Surrogate-model predictions

formula; method; work of separation per unit area [J/m^2]
cubic AuZn(110) grown on tetragonal WB(001); ML-predicted r2SCAN+rVV10; 2.46
Fm-3m TaN(100) on Fd-3m LiZn(111); ML-predicted r2SCAN+rVV10; 1.47